# Approximate values from a learned model for materials that may not exist (not simulated directly)

- Sc (P63/mmc, No. 194), P at infinite dilution: ML-r²SCAN enthalpy of solution from the pure element -2.30 eV
- LaTaGa2W8Se5O15 (Pc, No. 7): ML-r²SCAN incompressibility 121 GPa